ML-r²SCAN+rVV10 gives Sr (001) on SnO2 (101) (remark: this method failed a lab check) an interfacial work of separation of 3.04 J m-2.